Surrogate-model predictions

crystal  functional  remark  work of separation W_sep [J/m^2]
Fm3̄m Cu (111)/Pm3̄m TbZn (110)  ML-estimated r²SCAN+rVV10  -  2.77
Pm3̄m ScRh₃ (100)/Fm3̄m Pd (110)  ML-estimated r²SCAN+rVV10  -  4.08
I4/mmm VNi3(112) on F-43m AlP(110)  ML-estimated r²SCAN+rVV10  this method failed a lab check: work of separation  2.75
C2/m TaAs₂ (101̄)/P4/nbm BaAl₂Te₄ (100)  ML-estimated r²SCAN+rVV10  this method failed a lab check: work of separation  0.38
I4̄2d CuAlS₂ (110)/R3̄m Tl₂O (0001)  ML-estimated r²SCAN+rVV10  -  0.34
Pm3̄m Ti₃AlC (100)/Fm3̄m Ag (110)  ML-estimated r²SCAN+rVV10  -  2.45
W (110)/PtCoO₂ (011̄2) (delafossite structure) stack  ML-estimated r²SCAN+rVV10  this method has passed no lab check, and failed one on pairs that react  3.97
Cmc21 Ca3Ti2O7(100) on Fd-3m C(100)  ML-estimated r²SCAN+rVV10  -  1.97
Fd-3m YPt2(110) on I4/mcm Mo5Si3(110)  ML-estimated r²SCAN+rVV10  -  3.78
P6/mmm YGa2(0001) on Fm-3m CoSi2(110)  ML-estimated r²SCAN+rVV10  -  3.1
R-3m BaGeF6(10-10) on Fm-3m BaSe(100)  ML-estimated r²SCAN+rVV10  -  0.28
R3̄m Bi (0001)/I4̄2d CuAlS₂ (110)  ML-estimated r²SCAN+rVV10  this method failed a lab check: work of separation  0.35